monoclinic Zn6GaNiSb6Pt2 (space group P2)
functional: ML-r2SCAN+rVV10
heat of formation: -0.3 eV/atom

tetragonal SrFeIn5 intermetallic (space group P4/mmm)
functional: ML-r2SCAN
heat of formation: -0.2 eV/atom

orthorhombic barium magnesium germanide (Ba9Mg2Ge8) (space group Pnma)
functional: ML-r2SCAN
heat of formation: -0.7 eV/atom

monoclinic SrIn2AsP (space group P21/m)
functional: ML-r2SCAN
heat of formation: -0.7 eV/atom

LaHfCo (space group P4/nmm)
functional: ML-r2SCAN
heat of formation: -0.1 eV/atom

orthorhombic MgPdAl2 intermetallic (space group Pnma)
functional: ML-r2SCAN
heat of formation: -0.5 eV/atom

tetragonal CuBi4In intermetallic (space group I4/mcm)
functional: ML-r2SCAN
heat of formation: 0.1 eV/atom

monoclinic NaCePu2Nb2S9 (space group P2/m)
functional: ML-r2SCAN
heat of formation: -1.7 eV/atom

Ca3Ru7 (space group Pnma)
functional: ML-PBEsol
heat of formation: 0.1 eV/atom

orthorhombic CuBeSiTe4 (space group C2221)
functional: ML-HSE06
heat of formation: -0.2 eV/atom

monoclinic iron oxide (Fe4O9) (space group C2/m)
functional: ML-r2SCAN+D4
heat of formation: -1.2 eV/atom

monoclinic Y2Ta4Sn3La3 intermetallic (space group C2/c)
functional: ML-r2SCAN
heat of formation: -0.3 eV/atom